# Output of a DFT surrogate for possibly hypothetical materials

Mo12NiSi3 (space group Pmmm) by ML-r2SCAN+rVV10 -> shear modulus 138 GPa
Ni3CaAs2 (space group #38) by ML-DFT-r2SCAN -> shear modulus 49.0 GPa
Rh2MoMn (space group #25) by ML-DFT-r2SCAN -> shear modulus 107 GPa
In4Y3Sr (space group #123) by ML-DFT-r2SCAN -> shear modulus 24.6 GPa
SrNbP2Cd8 (space group #1) by ML-r2SCAN+U -> shear modulus 23.8 GPa
WRu3S4 (space group #215) by ML-DFT-r2SCAN -> shear modulus 24.0 GPa
NbTaPd6 (space group P4/mmm) by ML-DFT-r2SCAN -> shear modulus 83 GPa
CaMg3Be2Hg2Te8 (space group P213) by ML-r2SCAN+rVV10 -> shear modulus 14.7 GPa
TmZr2Sc8Zn10Tc2 (space group I4mm) by ML-DFT-r2SCAN -> shear modulus 51 GPa
Zn4YGe2 (space group #125) by ML-DFT-r2SCAN -> shear modulus 37.3 GPa
Nb3Mg3C (space group P4/m) by ML-DFT-PBEsol -> shear modulus 55 GPa
C12H8SrN6O7 (space group C2/c) by ML-r2SCAN+rVV10 -> shear modulus 9.7 GPa